Estimated by a model fitted to DFT

## Si, complex of copper at an interstitial site and carbon at an interstitial site
ML-estimated HSE results
binding energy for Cᵢ⁰ + Cuᵢ⁺ -> (Cᵢ-Cuᵢ)⁺ (positive = bound): 0.81 eV

## 2H-WS₂, complex of a tellurium-for-sulfur substitution and a phosphorus-for-tungsten substitution
ML-predicted HSE results
binding energy for P(W)⁰ + Te(S)⁰ -> (P(W)-Te(S))⁰ (positive = bound): 0.21 eV

## InP, complex of cobalt at an interstitial site and a tin-for-indium substitution
ML-HSE results
binding energy for Sn(In)⁺ + Coᵢ⁺ -> (Sn(In)-Coᵢ)²⁺ (positive = bound): -0.37 eV

## GaN, complex of sodium at an interstitial site and fluorine at an interstitial site
surrogate HSE results
remark: shallow levels aren't counted
(2+/+) level relative to the valence band maximum: 0.29 eV

## monoclinic HfO2 [P21/c], B on Hf's site next to La on Hf's site
ML-predicted HSE results
remark: shallow levels aren't counted
(0/-) level's depth below the conduction band minimum: 4.24 eV

## ZnTe, migration of the Hf(Zn)–V(Zn) pair, neutral
ML-estimated r²SCAN results
migration barrier: 1.5 eV

## 4H-SiC [P63mc], N on C's site next to O on Si's site
ML-estimated HSE results
binding energy for Fermi energy at mid-gap (positive = bound): 1.32 eV

## HfZrO₄ [Pc], complex of a hafnium monovacancy and an yttrium-for-zirconium substitution, an ordered alloy
ML-predicted HSE results
binding energy for Fermi energy at the conduction band edge (positive = bound): -0.4 eV

## cubic diamond (C), complex of nickel at an interstitial site and substitutional beryllium
estimated HSE results
binding energy for Fermi energy at the conduction band edge (positive = bound): 0.25 eV

## hexagonal GeO₂, complex of a germanium monovacancy and a sulfur-for-oxygen substitution
ML-predicted HSE results
binding energy for S(O)²⁺ + V(Ge)⁰ -> (S(O)-V(Ge))²⁺ (positive = bound): 7.48 eV

## ZnO, complex of a silicon-for-zinc substitution and a barium-for-zinc substitution
ML-estimated HSE results
binding energy for neutral defects (positive = bound): 0.23 eV

## ZrSiO₄ [I4₁/amd], complex of chlorine at an interstitial site and a zinc-for-silicon substitution
ML-HSE results
binding energy for Zn(Si)²⁻ + Clᵢ⁰ -> (Zn(Si)-Clᵢ)²⁻ (positive = bound): 0.7 eV